Please note that all values here are machine-learned estimates of the indicated method's results, not actual calculations or measurements. Some random noise has been added.

The entry for the 1NN complex of an interstitial Pt atom with the Pt_i defect in Ge records the surrogate HSE06 pair dissociation energy (energy needed to split the neutral pair into isolated neutral defects) as 1.0 eV.
Our surrogate HSE06 estimate of the full dissociation energy (cost of separating the cluster into a vacancy and individual dopants, all neutral) for the vacancy-dopant cluster PSe2V in germanium is 5.87 eV.
Surrogate r2SCAN predicts the minimum segregation energy (interface minus semiconductor interior, at the most favourable site) for one C atom in an interstitial position in the interfacial region of CoSi2/Ge(001) (remark: an idealized interface) to be about -3.5 eV.
Surrogate r2SCAN relaxed separation energy per unit area for Mo(110) on Ga2O3(100) (β-gallia structure) with Mg at 0.70 monolayer coverage where the two meet (remark: not checked against measurements): 1.28 J/m².
The neutral binding energy (referenced to the two isolated neutral defects, positive if pairing is favoured) for the 1NN complex of one Zn atom in place of a host B atom with Ta occupying one B site in zinc-blende BAs, according to surrogate HSE06, is 1.47 eV.
Based on surrogate r2SCAN+rVV10, the relaxed separation energy per unit area for the interface between Os(0001) and ReB2(11-20) (rhenium diboride structure) containing S at a coverage of 0.27 ML (remark: this method has passed no lab check, and failed one on pairs that react) is estimated at 2.8 J/m2.
Question: For a complex of one vacancy and two Si and one C on adjoining lattice sites in germanium, what is the overall cluster binding energy (all species neutral, positive when more stable than the fully separated parts) in surrogate HSE06? Answer: 0.23 eV.
Result for VIr (relaxed from COD 2310206) on Si(001) with the Al_Si substitutional defect at the interface (remark: an idealized interface), surrogate r2SCAN level, interfacial segregation energy: -1.48 eV.
If surrogate HSE06 is used for the Zn interstitial immediately neighbouring an extra C atom between lattice sites in fluorite CeO2, the resulting complex binding energy (sum of the two neutral formation energies minus that of the neutral pair) is 2.63 eV.
Modelling a defect pair in germanium with Br occupying one Ge site next to an interstitial W atom with surrogate HSE06, one finds that the pair stabilization energy (energy saved by combining two neutral defects into a neutral complex) is 2.3 eV.
Checked the surrogate HSE06 pair stabilization energy (energy saved by combining two neutral defects into a neutral complex) for the nearest-neighbour configuration of one Fe atom adsorbed on the sheet and one Ge atom in place of a host Te atom in monolayer MoTe2 and got 1.2 eV.
